Machine-learning estimates, not calculations

With ML-estimated HSE06, we obtain for F occupying one O site as a nearest neighbour of Sc occupying one Zr site in HfZrO4 [Pc] (an ordered alloy) (remark: shallow levels aren't counted) a thermodynamic 0/-2 level above the valence band of 5.44 eV. Calculations on a single Be atom replacing Sn directly beside the W_Sn substitutional defect in rutile SnO2 [P42/mnm] with surrogate HSE06 yield a pair binding energy at total charge +1 of 1.43 eV.